Estimated by a model fitted to DFT

1. β-silicon nitride, pair made of a Be dopant on a Si site and a Sc dopant on a Si site: surrogate HSE06 binding energy (positive if they attract) (between neutral defects) 1.25 eV
2. monoclinic hafnia in P21/c, pair made of a Fe dopant on a Hf site and a Be interstitial: ML-predicted HSE06 binding energy (positive if they attract) (Fe_Hf(0) + Be_i(+2) → Fe_Hf–Be_i(+2)) 0.47 eV
3. rhombohedral LAO in R-3c, pair made of a Ba dopant on a La site and a F dopant on an O site: ML-estimated HSE06 binding energy (positive if they attract) (between neutral defects) 5.26 eV
4. 3C-SiC in F-43m, S on Si's site next to Sb on C's site: estimated HSE06 binding energy (positive if they attract) (S_Si(+2) + Sb_C(+1) → S_Si–Sb_C(+3)) -0.84 eV
5. α-aluminum oxide in R-3c, pair made of a Mg dopant on an Al site and a P dopant on an Al site: ML-HSE06 binding energy (positive if they attract) (Mg_Al(-1) + P_Al(-2) → Mg_Al–P_Al(-3)) -0.48 eV
6. 2H-molybdenum disulphide, pair made of a Na dopant on a Mo site and a Si dopant on a S site: estimated HSE06 binding energy (positive if they attract) (Na_Mo(-2) + Si_S(0) → Na_Mo–Si_S(-2)) 1 eV
7. InGaZnO4 in P2/m, Zr on In's site next to interstitial Fe, an ordered alloy: estimated HSE06 binding energy (positive if they attract) (Fermi level at mid-gap) -0.45 eV
8. α-quartz SiO2 in P3221, Be on Si's site next to interstitial H: estimated HSE06 binding energy (positive if they attract) (Be_Si(-1) + H_i(+1) → Be_Si–H_i(0)) 2.51 eV
9. zinc-blende ZnTe, pair made of a La dopant on a Zn site and a Sc dopant on a Zn site: surrogate HSE06 binding energy (positive if they attract) (La_Zn(+1) + Sc_Zn(+1) → La_Zn–Sc_Zn(+2)) -0.15 eV
10. diamond-cubic Ge in Fd-3m, P on Ge's site next to vanadium (V, which isn't a vacancy) on Ge's site: ML-predicted HSE06 binding energy (positive if they attract) (between neutral defects) 1.41 eV
11. zinc-blende cadmium telluride in F-43m, pair made of a Ni dopant on a Cd site and a W dopant on a Cd site: estimated HSE06 binding energy (positive if they attract) (Fermi level at mid-gap) 0.02 eV
12. hexagonal boron nitride, pair made of a Ga dopant on a N site and a Mg dopant on a B site: surrogate HSE06 binding energy (positive if they attract) (Ga_N(0) + Mg_B(-1) → Ga_N–Mg_B(-1)) 1.16 eV